These calculated values have been blurred a little, so none is exact

BN [F-43m], O on N's site next to Si on B's site by approximate HSE06 → transition level below conduction band (+2/0) 1.96 eV
4H-silicon carbide [P63mc, No. 186], defect pair of interstitial hydrogen and chlorine replacing carbon by approximate HSE06 (remark: Cl_C–H_i(+4) may not be converged) → transition level below conduction band (+4/+2) 2.92 eV
monoclinic HfO2 [P21/c], In on Hf's site next to Mg on Hf's site by approximate HSE06 (remark: the host may rearrange around In_Hf–Mg_Hf(0)) → transition level below conduction band (0/-1) 4.74 eV